Surrogate-model predictions

## film of R$\bar{3}$c AlF$_{3}$(10$\bar{1}$4) on Pnma Sr$_{3}$SiO(100)
ML-estimated r2SCAN+rVV10 results
work per unit area to separate the interface into two free surfaces: 0.83 J/m²

## film of Im$\bar{3}$m Mo(110) on I4$_{1}$md NbP(001)
ML-estimated r2SCAN+rVV10 results
work per unit area to separate the interface into two free surfaces: 4.7 J/m²

## film of P3$_{1}$21 IrGe$_{4}$(0001) on Fd$\bar{3}$m NdMg$_{2}$(111)
ML-estimated r2SCAN+rVV10 results
work per unit area to separate the interface into two free surfaces: 3.13 J/m²

## R-3m Ba2PCl(01-12) on F-43m GaP(111)B
ML-estimated r2SCAN+rVV10 results
work per unit area to separate the interface into two free surfaces: 1.12 J/m²

## film of P$\bar{6}$m2 LiPd(10$\bar{1}$0) on I4/mmm Mn$_{2}$Au(103)
ML-estimated r2SCAN+rVV10 results
work per unit area to separate the interface into two free surfaces: 3.18 J/m²

## film of Im$\bar{3}$m Cs(110) on P4$_{2}$/mnm GeO$_{2}$(100)
ML-estimated r2SCAN+rVV10 results
remark: this method failed a lab check: work of separation
work per unit area to separate the interface into two free surfaces: 1.1 J/m²

## P63/mmc Tm(0001) on Fddd RuGa2(001)
ML-estimated r2SCAN+rVV10 results
remark: this method failed a lab check: work of separation
work per unit area to separate the interface into two free surfaces: 3.51 J/m²

## film of P4$_{2}$/n Nb$_{3}$Si(100) on P$\bar{6}$m2 WC(10$\bar{1}$0)
ML-estimated r2SCAN+rVV10 results
work per unit area to separate the interface into two free surfaces: 4.17 J/m²

## Pnnm CrB4(100) on Pm-3m LiTl(100)
ML-estimated r2SCAN+rVV10 results
work per unit area to separate the interface into two free surfaces: 2.78 J/m²

## Pnma LaRhO3(110) on Pm-3m SrMnO3(111)
ML-estimated r2SCAN+rVV10 results
work per unit area to separate the interface into two free surfaces: 2.29 J/m²

## film of Immm Nb$_{3}$B$_{4}$(001) on P$\bar{6}$m2 MoC(10$\bar{1}$0)
ML-estimated r2SCAN+rVV10 results
work per unit area to separate the interface into two free surfaces: 5.23 J/m²

## Ir(111) coating on Y-ended YB$_{2}$(0001) (aluminium diboride structure)
ML-estimated r2SCAN+rVV10 results
remark: this method has passed no lab check, and failed one on pairs that react
reversible work per unit area to separate the interface into two free surfaces: 4.4 J/m²

## film of Pa$\bar{3}$ RuS$_{2}$(100) on I$\bar{4}$2d AgAlS$_{2}$(101)
ML-estimated r2SCAN+rVV10 results
work per unit area to separate the interface into two free surfaces: 0.67 J/m²

## film of P6$_{3}$/mmc Ti$_{3}$Al(20$\bar{2}$1) on F$\bar{4}$3m CuI(110)
ML-estimated r2SCAN+rVV10 results
remark: this method failed a lab check: work of separation
work per unit area to separate the interface into two free surfaces: 1.75 J/m²

## La(111) coating on MgWO$_{4}$(010) (wolframite structure)
ML-estimated r2SCAN+rVV10 results
remark: this method failed a lab check: a work of adhesion's change between two substrates
reversible work per unit area to separate the interface into two free surfaces: 1.25 J/m²

## CuZn(110) on VSi-ended V3Si(001) (A15 structure)
ML-estimated r2SCAN+rVV10 results
remark: this method has passed no lab check, and failed one on pairs that react
reversible work per unit area to separate the interface into two free surfaces: 3.57 J/m²

## Cmcm La3TaO7(100) on Fd-3m Si(100)
ML-estimated r2SCAN+rVV10 results
work per unit area to separate the interface into two free surfaces: 1.33 J/m²

## film of Imma BaAg$_{2}$(112) on Pnnm CuSe$_{2}$(101)
ML-estimated r2SCAN+rVV10 results
work per unit area to separate the interface into two free surfaces: 1.66 J/m²

## film of Fm$\bar{3}$m ScSb(100) on P4$_{1}$2$_{1}$2 TeO$_{2}$(101)
ML-estimated r2SCAN+rVV10 results
remark: this method failed a lab check: work of separation
work per unit area to separate the interface into two free surfaces: 1.13 J/m²

## film of Pbcn AlTaO$_{4}$(010) on Fm$\bar{3}$m KCl(110)
ML-estimated r2SCAN+rVV10 results
work per unit area to separate the interface into two free surfaces: 0.52 J/m²

## film of Fd$\bar{3}$m C(100) on R3c ZnSnO$_{3}$(11$\bar{2}$0)
ML-estimated r2SCAN+rVV10 results
work per unit area to separate the interface into two free surfaces: 3.23 J/m²

## film of Pm$\bar{3}$m LaMg(100) on F$\bar{4}$3m AlSb(100)
ML-estimated r2SCAN+rVV10 results
remark: this method failed a lab check: work of separation
work per unit area to separate the interface into two free surfaces: 2.26 J/m²

## Pm-3m Sr3SnO(110) on P4/nmm SnO(001)
ML-estimated r2SCAN+rVV10 results
remark: this method failed a lab check: work of separation
work per unit area to separate the interface into two free surfaces: 0.49 J/m²

## film of P6/mmm MgB$_{2}$(10$\bar{1}$1) on Pm$\bar{3}$m ScPd$_{3}$(100)
ML-estimated r2SCAN+rVV10 results
work per unit area to separate the interface into two free surfaces: 3.29 J/m²

## film of I4$_{1}$/amd YSi$_{2}$(001) on R$\bar{3}$m CaCN$_{2}$(11$\bar{2}$0)
ML-estimated r2SCAN+rVV10 results
remark: this method failed a lab check: work of separation
work per unit area to separate the interface into two free surfaces: 0.63 J/m²

## film of P6$_{3}$/mcm Hf$_{5}$Ge$_{3}$(10$\bar{1}$0) on Cmcm Hf$_{3}$AlN(010)
ML-estimated r2SCAN+rVV10 results
work per unit area to separate the interface into two free surfaces: 4.08 J/m²

## film of F$\bar{4}$3m BeTe(111)B on P6$_{3}$/m Si$_{3}$N$_{4}$(0001)
ML-estimated r2SCAN+rVV10 results
work per unit area to separate the interface into two free surfaces: 1.81 J/m²

## Fm-3m Pd(100) on P63/mmc Hf(0001)
ML-estimated r2SCAN+rVV10 results
work per unit area to separate the interface into two free surfaces: 5.88 J/m²

## film of Pn$\bar{3}$m Cu$_{2}$O(110) on R$\bar{3}$c LaAlO$_{3}$(11$\bar{2}$0)
ML-estimated r2SCAN+rVV10 results
work per unit area to separate the interface into two free surfaces: 1.36 J/m²

## Fm-3m YP(100) on Pnnm CrB4(101)
ML-estimated r2SCAN+rVV10 results
work per unit area to separate the interface into two free surfaces: 1.88 J/m²

## P63/mmc Hf(10-10) on Fm-3m LaMg3(110)
ML-estimated r2SCAN+rVV10 results
work per unit area to separate the interface into two free surfaces: 2.39 J/m²

## P63/mmc InGaO3(10-10) on R-3m KErS2(0001)
ML-estimated r2SCAN+rVV10 results
work per unit area to separate the interface into two free surfaces: 0.52 J/m²